# Neural-network predictions for known or invented materials (not first-principles results)

When Ti2GeSi (space group P21/m) is calculated with ML-DFT-PBEsol, the electron-phonon resistivity at 300 K is 24 micro-ohm cm. When Sr2SF2 (space group P-3m1) is calculated with ML-r2SCAN+rVV10, the predicted band gap is 4.0 eV. We ran ML-HSE06 with spin–orbit coupling on InAs0.9375Sb0.0625/In0.3125Al0.6875As0.5625Sb0.4375 on GaSb(110) (remark: this method failed a lab check) and found that its conduction band offset (In0.3125Al0.6875As0.5625Sb0.4375 relative to InAs0.9375Sb0.0625) is 1.0 eV. We ran ML-r2SCAN+U+rVV10 on Cl18In6MoNb3 (space group P6_3/mmc) (300 K) and found that its isotopically pure κph is 0.4 W/m-K. We ran ML-r2SCAN+U and HSE06 on CoO4Ru2 (space group Fd-3m) and found that its static k value is 11. When HfLiNbO5 (space group C2/c) (300 K) is calculated with ML-DFT (r2SCAN), the isotopically pure κph is 4 W/m-K. We ran ML-hybrid DFT (HSE06) on a Zr substitutional on Sc (ZrSc) in O3Sc2 (space group C2/m) (remark: further charges may be stable) and found that its (+1/0) CTL above the VBM is 4.8 eV. When amorphous Zn63Sb37 oxide is calculated with ML-r2SCAN+rVV10 (remark: a learned potential made the glass), the ρ is 5.9 g/cm3. When Sc5Si3 deposited on diamond (001) is calculated with ML-r2SCAN with HSE06 band edges (remark: this method failed a lab check), the electron barrier height is 4.0 eV. When the In0.8125Ga0.1875P0.625Sb0.375–In0.6875Al0.125Ga0.1875As0.75Sb0.25 heterointerface (substrate: In0.625Al0.375As(001)) is calculated with ML-HSE06 with spin–orbit coupling (remark: this method failed a lab check), the conduction band offset (In0.6875Al0.125Ga0.1875As0.75Sb0.25 relative to In0.8125Ga0.1875P0.625Sb0.375) is -0.2 eV. We ran an ML model of an optimally tuned hybrid with spin-orbit coupling on La4MgO8Zn (space group R-3m) and found that its predicted band gap is 5.1 eV. We ran ML-DFT (r2SCAN) on KSmBr4 (space group Pnma) (at 300 K) and found that its isotopically pure κph is 0.5 W/m-K. When the cubic Mg3NF3 (100)/cubic gallium nitride (111)B interface, fit 3 is calculated with ML-r2SCAN+rVV10 with HSE06 band edges, the valence band offset (Mg3NF3 relative to GaN) is -0.7 eV. When the (111) surface of Zn16TiSi7O32 (space group P1) is calculated with ML-DFT (r2SCAN), the γ_surf is 1.0 J/m2. We ran ML-DFT (r2SCAN) on a neutral Zr vacancy in DyZrN2 (space group R-3m) (Zr-rich) and found that its E_form is 4.0 eV. When amorphous Fe50Co34P16 is calculated with ML-DFT (r2SCAN) (remark: a learned potential made the glass), the ρ is 7.6 g/cm3. When CoO10Rh3Sc2Ta (space group I-4m2) is calculated with ML-r2SCAN+U, the predicted band gap is 0.8 eV. We ran ML-r2SCAN+rVV10 on tetragonal tin (100) on top of silicon carbide (110) [F-43m] (remark: this method failed a lab check) and found that its W_sep is 1.8 J/m2. When amorphous ZrO2/B2O3-doped SiO2 (11.2 mol% ZrO2 and 1.5 mol% B2O3) is calculated with ML-DFT (r2SCAN) (remark: a learned potential made the glass), the static k value is 4.5. When the lanthanum aluminate–YxBi1−xScO3 (x = 0.5) heterointerface (substrate: SrTiO3(001)) is calculated with an ML model of a dielectric-dependent hybrid with spin–orbit coupling (remark: this method failed a lab check), the conduction band offset (Y0.5Bi0.5ScO3 relative to LaAlO3) is -0.3 eV. We ran ML-DFT (r2SCAN) on Ir4Ni3Pd4Sc4Zr (space group F-43m) and found that its predicted band gap is 0.0 eV. When Ga2O5Zr (space group Pbam) is calculated with ML-DFT (r2SCAN), the shear modulus is 83 GPa. We ran ML-r2SCAN+rVV10 on a beta-FeNaO2(120) slab and found that its γ_surf is 1.1 J/m2. When tetragonal Hf3Te2 (001) on top of orthorhombic AlInN2 (010) [wurtzite (10-10)] is calculated with ML-r2SCAN+rVV10 (remark: this method failed a lab check), the W_sep is 0.5 J/m2.